{"formula": "cubic CsBr (caesium bromide)", "sg": "Fm3̄m, No. 225", "xc": "ML-r2SCAN+rVV10 and r2SCAN", "mean energy of the longitudinal polar phonons [meV]": 14.7}
{"formula": "tetragonal Na₂Rb₂TiSe₄", "sg": "I4̄2m, No. 121", "xc": "ML-r2SCAN+SOC", "r2SCAN Eg w/ SOC [eV]": 2.37}